Please note that all values here are machine-learned estimates of the indicated method's results, not actual calculations or measurements. Some random noise has been added.

ML-predicted HSE06 | Zn_{In}-Ruᵢ in bixbyite indium oxide (No. 206) | binding energy Eb (energy released on pairing) for neutral defects | 2.95 eV
Modelling Li₂O(111) coated with Rh(111), with a sheet density of 7.4e14 S atoms per cm² at the boundary (remark: not checked against measurements) with ML-predicted r²SCAN, one finds that the interfacial work of separation (both surfaces relaxed, impurity retained by the one that binds it more strongly) is 0.4 J m⁻².
Entry for one C atom in place of a host Ge atom in the interfacial region of a-Ho₀.₇Si₀.₃O₁.₄₁N₀.₁₆/Ge(001) (remark: an idealized interface; a learned potential made the glass): ML-predicted r²SCAN segregation energy per atom (most stable interface position minus a position inside the semiconductor) = about -1.3 eV.
ML-predicted HSE06 predicts the pairing energy for neutral defects (positive = bound) for Ag on Si's site next to interstitial O in zinc-blende SiGe (F-43m, an ordered alloy) to be about 0.5 eV.
The short answer is that the ML-predicted r²SCAN segregation energy for the V₃Ge (relaxed from COD 1538974)/SiGe(110) heterointerface hosting an interstitial Cu atom (remark: an idealized interface) is about -1.8 eV.
Method: ML-predicted HSE06; property: binding energy (positive if they attract) (between neutral defects); structure: As on O's site next to Sb on Mg's site in MgO (Fm-3m); value: about 4.7 eV.
The ML-predicted r²SCAN data give the work of separation (relaxed separated slabs minus the joined interface, per unit area, with the impurity on its preferred side) for CuZn(110) deposited over an amount of B equivalent to 0.81 ML on Zr-terminated Zr₂SnC(0001) (remark: not checked against measurements) as 3.60 J m⁻².
For Cu<sub>i</sub>-N<sub>i</sub> in alpha-quartz silicon(IV) oxide (P3<sub>2</sub>21), the ML-predicted HSE06 binding energy (neutral pair from neutral constituents, energy released on pairing) is about 4.27 eV.
With ML-predicted HSE06, the pairing energy for neutral pair from neutral constituents (energy released on pairing) for the N_O–Tiᵢ complex in B1 magnesium oxide is 5.02 eV.
At the ML-predicted HSE06 level, the stepwise interstitial binding energy for a single As3V defect in Ge after capturing Mo at an interstitial site (remark: all defects neutral) is 2.2 eV.
Going by ML-predicted r²SCAN, the segregation energy per dopant atom for Se on the Si sublattice sitting between the ZrCr₂ film and the Si(001) surface (remark: an idealized interface) should be about -1.67 eV.
Using ML-predicted r²SCAN, we find that the bulk-to-interface transfer energy (dopant energy at the best interface site minus that in the semiconductor) for the Ti_i defect placed at the a-Zn₀.₇Zr₀.₃O₁.₃-on-Si(001) interface (remark: an idealized interface; a learned potential made the glass) is -1.65 eV.
Result for a vanadium atom occupying a Si lattice site adjacent to interstitial Zn in zinc-blende SiGe (an ordered alloy), ML-predicted HSE06 level, binding energy (neutral pair from neutral constituents, energy released on pairing): about 3.2 eV.
For Rh(001) on La₂SiO₅(-101) with 13.1 S atoms per square nanometre trapped beneath the film (remark: not checked against measurements), ML-predicted r²SCAN gives the interfacial work of separation as 0.1 J m⁻².
Going by ML-predicted r²SCAN, the segregation energy (negative when the best interface site is more stable than a site inside the semiconductor) for TiIr on Si(001) with interstitial Ru at the interface (remark: an idealized interface) should be -2.34 eV.
The ML-predicted r²SCAN data give the dopant segregation energy (best interface site relative to the semiconductor interior, negative if the interface is preferred) for the a-Ga₂O₃/Si(001) heterointerface hosting one Ag atom in an interstitial position (remark: an idealized interface; a learned potential made the glass) as about -2.1 eV.
Result for the Pt-F pair (Pt_Ga–F_Sb) in GaSb-I, ML-predicted HSE06 level, binding energy (positive if they attract) (between neutral defects): 0.71 eV.
